Compound & Symmetry & Case & Method & Remark & Result \\
\hline
YC & P21/c & (11-1) surface & ML-r2SCAN & - & surface energy 1.22 J m-2 \\
Ag(001)/Sr$_2$TiO$_4$(001) stack & - & - & ML-r2SCAN+rVV10 with HSE06 band edges & - & φ$_{Bn}$ 1.19 eV \\
orthorhombic Rb$_5$InSe$_4$ (rubidium indium selenide) & Pmn2$_1$, #31 & (230) facet & ML-r2SCAN+rVV10 & - & surface energy 0.29 J m-2 \\
tetragonal Ti-Pd-Al compound Ti$_2$PdAl$_2$(103) & P4/nmm, #129 & - & ML-r2SCAN & - & work function Φ 4.37 eV \\
AlSb/In0.5Ga0.5As0.25Sb0.75 on GaSb(001) & - & - & ML-HSE06 + SOC & this method failed a lab check & conduction band discontinuity ΔE$_c$ (positive if higher in In$_{0.5}$Ga$_{0.5}$As$_{0.25}$Sb$_{0.75}$) -0.83 eV \\
trigonal Sr-In-Cr compound Sr$_3$InCr$_3$ & P-3m1, #164 & - & ML-r2SCAN & - & shear modulus 16.5 GPa \\
LaInO & C2/m & - & ML-HSE06 & - & estimated E$_g$ 0.00 eV \\
rhombohedral Ir$_3$Ga$_2$S$_2$ (iridium gallium sulfide) & R-3m, #166 & (10-14) facet & ML-r2SCAN+rVV10 & - & surface energy 1.27 J m-2 \\
monoclinic Zn$_3$(AsO$_4$)$_2$ & P2$_1$/c, #14 & Ca at the Zn position (Ca$_\text{Zn}$) & ML-r2SCAN with HSE06 band edges & further charges may be stable & acceptor ionization energy (0/-) 4.63 eV \\
RbBaRuO3 & C2/m, No. 12 & - & ML-r2SCAN & - & electron effective mass m* 2.8 m₀ \\
amorphous tantalum calcium oxynitride (Ca/(Ta+Ca) = 0.26, N/(N+O) = 0.64) & - & - & ML-r2SCAN with HSE06's shift & a learned potential made the glass; this method failed a lab check & estimated E$_{Tauc}$ 3.12 eV \\
CaThRuGa & C2 & - & ML-r2SCAN & - & bulk elastic modulus 61 GPa \\